crystal	symmetry	system	method	E_vac − E_VBM [eV]
Tl3SbO4(10-10) surface	P63	from the bulk band edges	ML-r2SCAN	5.43